Machine-learning estimates for real and hypothetical materials

Compound  Symmetry  System  Functional  Remark  Result
Ti3VGa3S  R3m  (01-18) surface  ML-r2SCAN  -  surface energy γ 1.58 J/m2
cubic Ta4SiSe8  F-43m  -  ML-HSE06  -  predicted energy band gap 0.05 eV
amorphous gallium-germanium-phosphorus (21 at.% Ga, 31 at.% Ge and 48 at.% P)  -  -  ML-r2SCAN  a learned potential made the glass  static relative permittivity 16.7
monoclinic Sr3Cu2O4  C2/m  -  ML-r2SCAN+rVV10  -  mean κ_lat at 300 K with no phonon–isotope scattering (r2SCAN phonon BTE) 6.3 W m⁻¹ K⁻¹
triclinic Zr2Nb4In2Sn3O21  P-1  (10-1) facet  ML-r2SCAN  -  ionization potential (IP) 5.73 eV
monolayer SnO on Co(10-10)  -  -  ML-r2SCAN+rVV10 with HSE06 band edges  this method failed a lab check  ΦBn 1.78 eV
orthorhombic Cs3AsS4  Pnma  neutral S monovacancy (V_S), S-rich  ML-r2SCAN  -  defect formation enthalpy ΔHf 1.02 eV
monoclinic Cu13Ge2  C2/m  -  ML-r2SCAN  -  bulk modulus K 153 GPa